Machine-learning estimates, not calculations

We ran ML-predicted r2SCAN+rVV10 on the InPS4(100)/Cu2CdGeSe4(001) interface and found that its interfacial work of separation is 0.27 J/m^2.
We ran ML-predicted r2SCAN+rVV10 on the LiPd(10-10)/Al(111) interface and found that its interfacial work of separation is 3.44 J/m^2.
We ran ML-predicted r2SCAN+rVV10 on Fm-3m CaS(100) on P4/nmm LaOCl(001) and found that its interfacial work of separation is 0.75 J/m^2.
When the Ir2P(110)/Co2MnSi(110) interface is calculated with ML-predicted r2SCAN+rVV10, the interfacial work of separation is 4.72 J/m^2.
We ran ML-predicted r2SCAN+rVV10 on the InP(111)B/SrCaGe(001) interface and found that its interfacial work of separation is 1.58 J/m^2.
We ran ML-predicted r2SCAN+rVV10 on the VIr3(110)/NbIr(110) interface and found that its interfacial work of separation is 5.74 J/m^2.
We ran ML-predicted r2SCAN+rVV10 on the HoRh(111)/Ir(111) interface and found that its interfacial work of separation is 4.16 J/m^2.
When Cmc21 Si2N2O(100) on Pmc21 AlGaN2(100) [wurtzite (11-20)] is calculated with ML-predicted r2SCAN+rVV10, the interfacial work of separation is 2.82 J/m^2.
We ran ML-predicted r2SCAN+rVV10 on the Ag2F(10-10)/Al(111) interface and found that its interfacial work of separation is 2.27 J/m^2.
When the La(111)/HfO2(101) (tetragonal zirconia type) interface is calculated with ML-predicted r2SCAN+rVV10 (remark: this method failed a lab check: a work of adhesion's change between two substrates), the interfacial work of separation is 1.45 J/m^2.
When the Xe(110)/t-HfO2(100) interface is calculated with ML-predicted r2SCAN+rVV10, the interfacial work of separation is 0.24 J/m^2.
When Fm-3m Rb2O(111) on R-3m KErS2(0001) is calculated with ML-predicted r2SCAN+rVV10, the interfacial work of separation is 0.59 J/m^2.
We ran ML-predicted r2SCAN+rVV10 on the BiNbO4(010)/LaGaO3(110) interface and found that its interfacial work of separation is 1.13 J/m^2.
When P-3m1 Sm2O2S(0001) on P-3m1 SnSe2(0001) is calculated with ML-predicted r2SCAN+rVV10, the interfacial work of separation is 0.53 J/m^2.
When the NdCd(110)/LaMg3(100) interface is calculated with ML-predicted r2SCAN+rVV10, the interfacial work of separation is 1.7 J/m^2.
When the Re(0001)/FeB-structured HfSi(111) interface is calculated with ML-predicted r2SCAN+rVV10 (remark: this method has passed no lab check, and failed one on pairs that react), the interfacial work of separation is 3.88 J/m^2.
When the PtTe(0001)/K2PtCl4(100) interface is calculated with ML-predicted r2SCAN+rVV10 (remark: this method failed a lab check: work of separation), the interfacial work of separation is 0.22 J/m^2.
We ran ML-predicted r2SCAN+rVV10 on Pm-3m YPd3(111) on Cmcm CrB(021) and found that its interfacial work of separation is 4.33 J/m^2.
We ran ML-predicted r2SCAN+rVV10 on the Ti(0001)/Pd3Te2(010) interface and found that its interfacial work of separation is 3.51 J/m^2.
We ran ML-predicted r2SCAN+rVV10 on the ZrSi2(021)/Ir3Si(110) interface and found that its interfacial work of separation is 5.3 J/m^2.
When the Y2C3(100)/Ca(100) interface is calculated with ML-predicted r2SCAN+rVV10, the interfacial work of separation is 1.7 J/m^2.
We ran ML-predicted r2SCAN+rVV10 on the VB2(10-12)/SnSe(111) [Cmcm] interface (remark: this method failed a lab check: work of separation) and found that its interfacial work of separation is 2.36 J/m^2.
When the Cu(100)/P2O5(100) interface is calculated with ML-predicted r2SCAN+rVV10 (remark: this method failed a lab check: work of separation), the interfacial work of separation is 0.37 J/m^2.
We ran ML-predicted r2SCAN+rVV10 on Pnma PdSi(101) on I-42d AgAlS2(110) (remark: this method failed a lab check: work of separation) and found that its interfacial work of separation is 1.05 J/m^2.